Estimates for ideal, clean interfaces

* I41md TaAs(001) on Fm-3m La(110): ML-predicted r2SCAN+rVV10 work of separation 3.43 J/m²